Estimated by a model fitted to DFT

1. Nb(110) on KTaO3(110) (cubic perovskite structure): ML-predicted r²SCAN+rVV10 (remark: this method failed a lab check: a work of adhesion's change between two substrates) work of separation 1.8 J/m²
2. HfMo₂ (100) deposited on Hf₅Si₃ (101̄0): ML-predicted r²SCAN+rVV10 work of separation 4.39 J/m²
3. ScS (100) deposited on MgIn₂S₄ (100): ML-predicted r²SCAN+rVV10 (remark: this method failed a lab check: work of separation) work of separation 1.11 J/m²
4. Ni₃Sn₄ (001) deposited on GaGeTe (0001): ML-predicted r²SCAN+rVV10 (remark: this method failed a lab check: work of separation) work of separation 0.44 J/m²
5. MgB₄ (100) deposited on Dy₂O₂Te (101): ML-predicted r²SCAN+rVV10 work of separation 1.15 J/m²
6. PaIr₃ (110) deposited on Al (111): ML-predicted r²SCAN+rVV10 work of separation 4.74 J/m²
7. I4/mmm MoSi2(101) on Fm-3m Ag(110): ML-predicted r²SCAN+rVV10 work of separation 2.5 J/m²
8. LaOBr (001) deposited on PdSe₂ (001): ML-predicted r²SCAN+rVV10 work of separation 0.35 J/m²
9. Ni₂Si (101) deposited on Ti₅Se₄ (110): ML-predicted r²SCAN+rVV10 work of separation 1.88 J/m²
10. C2/c Cu6Sn5(100) on Fm-3m Au(111): ML-predicted r²SCAN+rVV10 work of separation 2.02 J/m²
11. Fm-3m NbN(100) on F-43m ScPtSb(110): ML-predicted r²SCAN+rVV10 (remark: this method failed a lab check: work of separation) work of separation 1.74 J/m²
12. Mn₂Au (001) deposited on CuTe (001): ML-predicted r²SCAN+rVV10 work of separation 1.4 J/m²
13. R-3m TlErS2(0001) on Fd-3m Ge(111): ML-predicted r²SCAN+rVV10 work of separation 0.57 J/m²
14. Pm-3m HoTl(100) on F-43m VFeSb(100): ML-predicted r²SCAN+rVV10 (remark: this method failed a lab check: work of separation) work of separation 3.15 J/m²
15. Ti₂GaC (101̄0) deposited on PaN (111): ML-predicted r²SCAN+rVV10 work of separation 2.53 J/m²
16. LaCu₂ (0001) deposited on hexagonal ZnS (101̄0) [4H polytype]: ML-predicted r²SCAN+rVV10 (remark: this method failed a lab check: work of separation) work of separation 1.44 J/m²
17. Fd-3m YRh2(111) on R-3m Pt3Te4(0001): ML-predicted r²SCAN+rVV10 work of separation 2.03 J/m²
18. Co₂FeAl (110) deposited on BiTi₈O₇ (010): ML-predicted r²SCAN+rVV10 work of separation 2.66 J/m²
19. Si₃N₄ (0001) (β-silicon nitride type)–Zr (0001) interface: ML-predicted r²SCAN+rVV10 (remark: this method failed its lab check) work of separation 3.61 J/m²
20. Li (100) deposited on CuTe (001): ML-predicted r²SCAN+rVV10 work of separation 1.75 J/m²
21. P-3m1 PdTe2(0001) on C2/m TaSb2(001): ML-predicted r²SCAN+rVV10 work of separation 1.93 J/m²
22. CsICl₂ (123̄2) deposited on La₂O₂Te (101): ML-predicted r²SCAN+rVV10 work of separation 0.72 J/m²
23. Al(001) on Mo2N(100) (anti-anatase structure): ML-predicted r²SCAN+rVV10 (remark: this method has passed no lab check, and failed one on pairs that react) work of separation 2.86 J/m²
24. Mo (110) deposited on NdGa₂ (101̄1): ML-predicted r²SCAN+rVV10 work of separation 3.43 J/m²
25. Fm-3m TbN(100) on I-42d CdSnAs2(110): ML-predicted r²SCAN+rVV10 work of separation 0.75 J/m²
26. Ti₅Si₃ (0001) deposited on BeSe (111)A: ML-predicted r²SCAN+rVV10 (remark: this method failed a lab check: work of separation) work of separation 2.39 J/m²
27. Hf₂Si (211) deposited on NbIr₃ (110): ML-predicted r²SCAN+rVV10 work of separation 5.76 J/m²
28. Y₂C₃ (100) deposited on TaC (100): ML-predicted r²SCAN+rVV10 work of separation 1.74 J/m²
29. Ta₂B (001) deposited on Co₂FeSi (100): ML-predicted r²SCAN+rVV10 work of separation 5.48 J/m²
30. Na (110) deposited on Ag₂SeO₄ (111): ML-predicted r²SCAN+rVV10 (remark: this method failed a lab check: work of separation) work of separation 1.38 J/m²
31. BiInO₃ (110) deposited on SrS (100): ML-predicted r²SCAN+rVV10 work of separation 0.82 J/m²
32. Pd₇Se₄ (010) deposited on LaMg₃ (100): ML-predicted r²SCAN+rVV10 work of separation 3.31 J/m²